Neural-network predictions (not simulated directly):

At the ML-HSE06 hybrid DFT level, CaLi<sub>2</sub>SnSe<sub>4</sub> (space group #82) shows a predicted bandgap of 3.07 eV.
At the ML-r2SCAN meta-GGA level, Sr2La3In3SnIr2 (space group I4/mmm) shows a plasma energy ħω_p of 2.63 eV.
According to ML-r2SCAN meta-GGA, Ag<sub>2</sub>HfSe<sub>2</sub>Te (space group #36) has a modulus of rigidity (G) of 10.9 GPa.
At the ML-r²SCAN+rVV10 with HSE06 band edges level, the PdCoO<sub>2</sub> (0001)/indium fluoride (0001) interface (remark: this method failed a lab check) shows an electron injection barrier of 0.93 eV.
According to ML-r2SCAN meta-GGA, Ho<sub>2</sub>Tm<sub>3</sub>Al<sub>5</sub>Ge<sub>2</sub>O<sub>19</sub> (space group #92) (remark: without LO-TO splitting) has a highest Γ-point phonon frequency of 857 1/cm.
At the ML-r2SCAN meta-GGA level, Ba<sub>2</sub>Mg<sub>2</sub>As<sub>2</sub>O (space group #12) (at 300 K) shows a lattice thermal conductivity κ<sub>pure</sub> of isotopically pure material of 2.92 W/mK.
According to ML-HSE06 + SOC, the junction between aluminum nitride and In<sub>0.125</sub>Al<sub>0.1875</sub>Ga<sub>0.6875</sub>N on a (10−10) Al<sub>0.5</sub>Ga<sub>0.5</sub>N substrate (remark: this method failed a lab check) has a valence band offset (AlN relative to In<sub>0.125</sub>Al<sub>0.1875</sub>Ga<sub>0.6875</sub>N) of -0.86 eV.
At the ML-r²SCAN with HSE06 band edges level, the cobalt disilicide/AlGaN<sub>2</sub> (10-10) interface (remark: this method failed a lab check) shows an electron injection barrier of 1.57 eV.
According to ML-r2SCAN meta-GGA, V<sub>3</sub>CrIr<sub>4</sub> (space group #47) has an E<sub>form</sub> of -0.49 eV per atom.
According to ML-r²SCAN with HSE06 band edges, Nd replacing Eu (Nd<sub>Eu</sub>) in EuGd<sub>2</sub>Te<sub>4</sub> (space group #62) (in the growth that favours it most) (remark: further charges may be stable) has a midgap formation energy of 0.02 eV.
At the ML-r2SCAN meta-GGA level, Nd<sub>3</sub>Ni<sub>13</sub>B<sub>2</sub>(11-20) surface (space group #191) shows a work function φ of 3.84 eV.
At the ML-r²SCAN+rVV10 level, Ba<sub>3</sub>SnS<sub>5</sub> (space group #62) (remark: without LO-TO splitting) shows a highest Γ-point phonon frequency of 395 1/cm.
At the ML-r²SCAN on a learned potential's paths level, vacancy-mediated O self-diffusion in Rb<sub>2</sub>Ir<sub>3</sub>O<sub>9</sub> (space group #197) (path: the easiest) shows a migration barrier E<sub>m</sub> of 1.17 eV.
According to ML-r²SCAN with HSE06 band edges, Ti2Ga on 6H-SiC(000-1) (remark: this method failed a lab check) has an electron injection barrier of 0.66 eV.
At the ML-r²SCAN+rVV10 level, SrSnS3 (space group R-3) shows a conduction-band effective mass of 0.63 m0.
At the ML-r2SCAN meta-GGA level, Ta<sub>15</sub>Ga<sub>4</sub>Re<sub>9</sub>Ag (space group #147) shows a modulus of rigidity (G) of 109 GPa.
At the ML-r2SCAN meta-GGA level, CF2NaO3Sc (space group Pnma, orthorhombic) shows an electronic part of the relative permittivity (ε<sub>el</sub>) of 2.41.
At the ML-r²SCAN with HSE06 band edges level, the vanadium dihydride/N-terminated diamond (110) interface (remark: this method failed a lab check) shows an electron injection barrier of 2.31 eV.
At the ML-r2SCAN meta-GGA level, As-Ag-Ge glass (41 at.% Ag and 13 at.% Ge, balance As) (remark: a learned potential made the glass) shows a zero-frequency dielectric constant of 23.5.
According to ML-HSE06 hybrid DFT, Mg<sub>2</sub>InTaO<sub>6</sub> (space group #225) has an electronic part of the relative permittivity (ε<sub>el</sub>) of 3.93.
According to ML-r2SCAN meta-GGA, Ba<sub>20</sub>PtRu<sub>11</sub>O<sub>48</sub> (space group #61) has a static dielectric constant κ of 24.4.
At the ML-r2SCAN meta-GGA level, SrMg2Si2 (space group P21/m) shows a modulus of rigidity (G) of 39.2 GPa.
According to ML-r2SCAN meta-GGA, MnPd14In (space group P4/mmm) has a compression modulus of 174 GPa.
At the ML-r²SCAN+rVV10 level, AuZn<sub>2</sub>In(010) surface (space group #59) shows a work function φ of 4.39 eV.